These calculated values have been blurred a little, so none is exact

According to approximate r2SCAN, interstitial S atoms, q = +2 in ZnO [P63mc] (wurtzite) has a diffusion barrier (within the (0 0 1) plane) of 1.43 eV. At the approximate HSE06 level, the +2 state of the interstitial W atom in Si2N2O [Cmc21] (orthorhombic, unpaired electrons: 2) (remark: If the spin changes on the way, to 4 unpaired electrons, the barrier in r2SCAN could be as low as 0.76 eV; If the spin changes on the way, to 4 unpaired electrons, the barrier in HSE06 could be as low as 0.77 eV) shows a kinetic barrier to long-range diffusion (along [0 0 1]) of 1.18 eV. According to approximate HSE06, Be_int [+2] in SnO2 (rutile) has a hopping barrier for long-range diffusion (along [0 0 1]) of 1.08 eV. At the approximate r2SCAN level, mobile interstitial N in Au [Fm-3m] (fcc) shows a kinetic barrier to long-range diffusion (in all three dimensions) of 0.52 eV. At the approximate r2SCAN level, Sn_int(+2) in Ge [Fd-3m] (diamond-cubic) shows a migration barrier (in all three dimensions) of 0.79 eV. At the approximate r2SCAN level, vacancy-mediated Au_Al (V_Al partner) in Al [Fm-3m] (fcc) shows a migration barrier (in all three dimensions) of 0.85 eV. At the approximate r2SCAN level, Ar atom at an interstitial site [0] in GaP [F-43m] (zinc-blende) shows a diffusion barrier (in all three dimensions) of 1.15 eV. At the approximate r2SCAN level, Sb migration by the vacancy mechanism in Si [Fd-3m] (diamond-cubic, on Si's site, paired with a vacancy of Si, charge +1) shows a migration energy (in all three dimensions) of 1.43 eV.